InxGa1−xAs (x = 0.8125)/InxAl1−xAs (x = 0.0625) heterojunction, (001) orientation, at the in-plane lattice constant of InP
functional: ML-HSE06 with spin–orbit coupling
remark: this method failed a lab check
valence band offset ΔEv (positive if lower in In0.0625Al0.9375As): 0.4 eV

ZnS0.0625Se0.875Te0.0625/GaAs1−xPx (x = 0.375) heterojunction, (001) orientation, at the in-plane lattice constant of GaAs
functional: ML-HSE06 with spin–orbit coupling
remark: this method failed a lab check
valence band offset ΔEv (positive if lower in GaAs0.625P0.375): -0.7 eV

ZnxMg1−xS (x = 0.375)/ZnS1−xSex (x = 0.5) heterojunction, (001) orientation, at the in-plane lattice constant of GaAs
functional: ML-HSE06 with spin–orbit coupling
remark: this method failed a lab check
valence band offset ΔEv (positive if lower in ZnS0.5Se0.5): -1.0 eV

InxGa1−xSb (x = 0.125)/InxGa1−xP (x = 0.9375) heterojunction, (001) orientation, at the in-plane lattice constant of In0.25Al0.75Sb
functional: ML-HSE06 with spin–orbit coupling
remark: this method failed a lab check
valence band offset ΔEv (positive if lower in In0.9375Ga0.0625P): 0.7 eV